formula, symmetry, case, theory, remark, result
Tc solute in Cu at 900 K, -, -, ML-r²SCAN, -, Gibbs free energy of grain boundary segregation -0.29 eV
CoTaB(001) slab, "Pnma, No. 62", -, ML-r²SCAN, -, workfunction 4.44 eV
film of strontium(111) on YLF(112) (scheelite structure), -, -, ML-r2SCAN+rVV10 with HSE06 band edges, -, n-type Schottky barrier height 2.11 eV
FeCa2B10, "Pbam, No. 55", "point defect v_B⁰, boron-rich environment", ML-r²SCAN, -, formation enthalpy 3.03 eV
BeAg2SiO4, "Pmn2_1, No. 31", "Ag vacancy migration, ion charge: 1, path: the easiest", ML-r2SCAN on a learned potential's paths, -, Em 0.26 eV
Ba solute in Ag at 700 K, -, -, ML-r²SCAN, -, Gibbs free energy of grain boundary segregation -1.33 eV
film of sodium(110) on aluminum fluoride (11−20) (rhombohedral trifluoride structure), -, -, ML-r2SCAN+rVV10 with HSE06 band edges, -, n-type Schottky barrier height 1.48 eV
film of CuZn(110) on B-terminated magnesium diboride (0001) (aluminium diboride structure), -, -, ML-r2SCAN+rVV10, this method failed a lab check, interfacial cleavage energy 3.67 J/m^2
In4Sc2S9, "P-3c1, No. 165", "point defect v_S⁰, sulfur-rich environment", ML-r²SCAN, -, formation enthalpy 2.69 eV
Ti6Mn3Zn2Si4Ni2Ir, "Amm2, No. 38", -, ML-r²SCAN, -, bulk elastic modulus 153 GPa
bilayer FeBr3, -, -, ML-r2SCAN+rVV10, this method failed a lab check, reversible work of separation per unit interface area 0.202 J/m^2
CuGeSiP3, "Cm, No. 8", -, ML-r²SCAN, -, shear modulus 60 GPa
gadolinium vanadate (110) with a potassium tetrachloropalladate(II) (100) overlayer, -, -, ML-r2SCAN+rVV10, this method failed a lab check, work of separation (WoS) 0.28 J/m^2
La34.4Y5.6O60 glass, -, -, ML-r2SCAN+rVV10, a learned potential made the glass, tensile modulus 79 GPa
InGa2BiB4O12, P-1, "neutral O vacancy, O-rich", ML-r²SCAN, -, formation enthalpy 5.41 eV
Zr21.4Hf14.8Y2.7O30.6N30.6 glass, -, -, ML-r2SCAN+rVV10, a learned potential made the glass, E_form -2.66 eV per atom
In12MnLaSr2, "P4/mmm, No. 123", -, ML-r²SCAN, -, bulk elastic modulus 45.3 GPa
Ho2Ru2O7, Fd-3m, -, ML-HSE06, -, high-frequency dielectric constant ε∞ 5.70
Si35.7Al7.8O2.8N53.6 glass, -, -, ML-r2SCAN+rVV10, a learned potential made the glass, E_form -1.22 eV per atom
SrZn4Se5, P213, -, ML-HSE06, -, predicted VBM–CBM gap 2.37 eV
Ag16ZnIn15Se16S15At, P1, -, ML-HSEsol, -, formation energy per atom -0.53 eV per atom
V3Ge/aluminum nitride (000-1) Schottky junction, -, -, ML-r2SCAN with HSE06 band edges, this method failed a lab check, n-type Schottky barrier height 2.33 eV
XeIF7(001) deposited on indium borate (10-14), -, -, ML-r2SCAN+rVV10 with HSE06 band edges, -, VBM of XeIF7 relative to InBO3 -2.40 eV
Ag3Sn(100) with a zinc tin phosphide (110) overlayer, -, -, ML-r2SCAN+rVV10, this method failed a lab check, work of separation (WoS) 1.24 J/m^2